Read every value below as a machine-learned estimate of what the stated method would give, not as a calculation or measurement. Some random noise has been added.

The estimated HSE06 prediction for the complex binding energy (isolated defects minus complex) for neutral defects of Hf at the Ga position complexed with Be at the In position in CuAu-I ordered In0.5Ga0.5As (P-4m2, an ordered alloy) is 0.8 eV.
What does estimated HSE06 give for the binding energy E$_{b}$ for neutral defects (positive means attraction) of an arsenic–titanium defect pair (As$_{N}$–Ti$_{i}$) in c-boron nitride? about 1.6 eV.
Checked the estimated HSE06 vacancy-dopant cluster binding energy (amount by which the neutral cluster lies below all its isolated neutral parts) for the N2CV complex in diamond-cubic germanium (Fd-3m, No. 227) and got 3.8 eV.
Q: What is the estimated HSE06 total cluster binding energy for the vacancy-centred Zn3BiV cluster in Si-I (remark: all defects neutral)? A: 7.5 eV.
As for Ga(010) deposited over F impurities at 1.2e15 cm⁻² on WSi2(101) (molybdenum disilicide type) (remark: not checked against measurements), the relaxed separation work with estimated r2SCAN comes out at 0.1 J m⁻².
Next is C substituting for Si in the interfacial region of amorphous Sc0.9Al0.1O1.5/Si(001) (remark: an idealized interface; a learned potential made the glass), where estimated r2SCAN puts the segregation energy (final minus initial energy as the dopant leaves the semiconductor interior for the best interface site) at -1.45 eV.
Estimated HSE06 puts the sequential binding energy (energy with which the preformed neutral cluster holds one further neutral interstitial) for the complex formed when a single N interstitial joins a single BeV defect in Ge (germanium) at 3.93 eV.
We report the estimated HSE06 pairing energy (positive = bound) for neutral defects for a complex of an O monovacancy and a Bi-on-Sn substitution in α-SnO as 0.4 eV.
The interface segregation energy obtained with estimated r2SCAN for K on Si(001) with one Sb atom in place of a host Si atom at the interface (remark: an idealized interface) is -1.9 eV.
The estimated HSE06 value of the binding energy E_b (neutral pair from neutral constituents, energy cost of separating the pair) for a defect pair of hafnium at a substitutional site and titanium at an interstitial site in Ge is 1.2 eV.
